| Compound | Method | Remark | Density [g/cm³] |
|---|---|---|---|
| amorphous Hf42Ti32Al26 oxide | ML-r2SCAN+rVV10 | a learned potential made the glass | 6.39 |
| amorphous Si59Ba41 oxynitride with 49% N | ML-r2SCAN+rVV10 | a learned potential made the glass | 4.21 |
| amorphous Si97Nb3 oxynitride with 40% N | ML-r2SCAN+rVV10 | a learned potential made the glass | 2.75 |
| a-Al0.82Si0.1B0.08O0.89N0.44 | ML-r2SCAN+rVV10 | a learned potential made the glass | 3.01 |
| amorphous Zn27Ge24Te49 | ML-r2SCAN+rVV10 | a learned potential made the glass | 5.43 |
| a-WO3–ZrO2–Al2O3–SiO2 (66.3 mol% WO3, 22.5 mol% ZrO2, 7 mol% Al2O3, 4.3 mol% SiO2) | ML-r2SCAN+rVV10 | a learned potential made the glass | 5.10 |
| a-Te52B48 | ML-r2SCAN+rVV10 | a learned potential made the glass | 4.85 |
| amorphous In52Si20Ag16Fe12 oxide | ML-r2SCAN+rVV10 | a learned potential made the glass | 5.92 |
| a-S48Sb33Sr19 | ML-r2SCAN+rVV10 | a learned potential made the glass | 4.47 |
| Ta75Cu21Ti4 metallic glass | ML-r²SCAN | a learned potential made the glass | 14.80 |
| a-S38Mg31Ta31 | ML-r2SCAN+rVV10 | a learned potential made the glass | 6.77 |
| amorphous Ge24Sb46S30 | ML-r2SCAN+rVV10 | a learned potential made the glass | 4.90 |